Rough figures, taken from calculations and perturbed at random

approximate HSE06 run on InGaZnO4 in P2/m, Zn substituting for Ga beside Zn in place of one Ga atom, an ordered alloy finished: transition level above valence band (-1/-2) = 1.4 eV
approximate HSE06 run on monoclinic ZrO2 in P21/c, one Sr atom in place of a host Zr atom paired with the C_O substitutional defect at nearest-neighbour distance finished: association energy for C_O(+2) + Sr_Zr(-2) → C_O–Sr_Zr(0) = 1.68 eV
approximate HSE06 run on bixbyite Sc2O3, N_O-N_O complex finished: E_B (neutral) = 1.26 eV
approximate HSE06 run on HfZrO4 in Pc, C on O's site next to a vacancy of O, an ordered alloy finished: thermodynamic charge transition level (+2/0) from the valence band = 2.74 eV
approximate HSE06 run on α-Al2O3, first-neighbour pair formed by a single Ga atom replacing Al and one Y atom in place of a host Al atom finished: charge-conserving binding energy for Ga_Al(0) + Y_Al(+1) → Ga_Al–Y_Al(+1) = -0.16 eV
approximate HSE06 run on zinc-blende InP, Be substituting for In directly beside Cd occupying one In site (remark: the host may rearrange around Be_In–Cd_In(0)) finished: 0/-2 thermodynamic level (from VBM) = 0.49 eV
approximate HSE06 run on monoclinic HfO2, La-on-Hf substitution adjacent to one C atom in place of a host O atom finished: 0/-1 thermodynamic level (from VBM) = 3.04 eV
approximate HSE06 run on alpha-GaN, V_Ga vacancy beside an As atom occupying a N site (remark: As_N–v_Ga can rearrange into a lower defect) finished: transition level above valence band (-2/-3) = 3.49 eV
approximate HSE06 run on β-Ga2O3, F-on-O substitution and C at a site normally held by O side by side (remark: C_O–F_O(+6) may not be converged; C_O–F_O(+5) may not be converged) finished: thermodynamic charge transition level (+6/+5) from the valence band = -0.14 eV
approximate HSE06 run on β-Si3N4, C on N's site next to interstitial O finished: binding energy of the +1 complex = 1.83 eV
approximate HSE06 run on 4H-SiC, Sc on the Si site paired with interstitial F finished: transition level above valence band (0/-2) = 1.24 eV
approximate HSE06 run on bixbyite Y2O3, F_O-Ge_Y complex finished: transition level above valence band (+2/0) = 3.31 eV
approximate HSE06 run on silicon, interstitial F atoms with charge -1 finished: migration barrier (in all three dimensions) = 0.38 eV
approximate HSE06 run on diamond, Sn_C substitution beside magnesium at a carbon site finished: stabilization energy of the pair in Mg_C(+1) + Sn_C(0) + h⁺ → Mg_C–Sn_C(+2) = 4.78 eV
approximate HSE06 run on GeO2 in P42/mnm, He in interstitial configuration with charge 0, rutile finished: migration barrier (along [0 0 1]) = 0.31 eV
approximate HSE06 run on bixbyite In2O3, Zr_In-Zr_In complex finished: binding energy in the neutral charge state = -0.45 eV